Approximate values from a learned model (not simulated directly):

Task: estimate the ML-DFT-r2SCAN result for a neutral oxygen-site vacancy (V_O) in Ba3MgZrWO9 in P6_3mc (O-rich).
Answer: defect formation enthalpy ΔHf 6.01 eV

Task: estimate the ML-DFT-r2SCAN result for a neutral nitrogen-site vacancy (V_N) in Hf2TiN in R-3m (N-rich).
Answer: defect formation enthalpy ΔHf 4.31 eV

Q: What does ML-DFT-r2SCAN give for a neutral oxygen-site vacancy (V_O) in La6Ti2Au2O13 in Pmn2_1 (O-rich)?
A: The defect formation enthalpy ΔHf is 4.45 eV.

Q: What does ML-DFT-r2SCAN give for a neutral indium-site vacancy (V_In) in Zr3CoPt2In2Te in Imm2 (In-rich)?
A: The defect formation enthalpy ΔHf is 3.17 eV.

Task: estimate the ML-r²SCAN+rVV10 result for a neutral silver-site vacancy (V_Ag) in EuAg4SbP in Cm (Ag-rich).
Answer: defect formation enthalpy ΔHf 0.38 eV

Q: What does ML-r²SCAN+rVV10 give for a neutral selenium-site vacancy (V_Se) in Ca3Te2Se in P-3m1 (Se-rich)?
A: The defect formation enthalpy ΔHf is 5.20 eV.

Task: estimate the ML-DFT-r2SCAN result for a neutral platinum-site vacancy (V_Pt) in Sr9Pd2Pt4I6 in Pbca (Pt-rich).
Answer: defect formation enthalpy ΔHf 0.99 eV

Task: estimate the ML-DFT-r2SCAN result for a neutral magnesium-site vacancy (v_Mg) in MgV2Ir3Sb3 in Imm2 (Mg-rich).
Answer: defect formation enthalpy ΔHf 2.37 eV

Task: estimate the ML-DFT-r2SCAN result for a neutral Ca vacancy in CaPd3 in R-3m (Ca-rich).
Answer: defect formation enthalpy ΔHf 3.76 eV

Task: estimate the ML-DFT-r2SCAN result for a neutral tellurium-site vacancy (V_Te) in Bi2Mo3Te4 in P-1 (Te-rich).
Answer: defect formation enthalpy ΔHf 2.48 eV

Q: What does ML-r²SCAN+U give for a neutral oxygen-site vacancy (V_O) in Ba2Co2O5 in Ima2 (O-rich)?
A: The defect formation enthalpy ΔHf is 1.33 eV.

Task: estimate the ML-DFT-r2SCAN result for a neutral nitrogen-site vacancy (V_N) in Ba3Ca3N2 in P-3m1 (N-rich).
Answer: defect formation enthalpy ΔHf 2.35 eV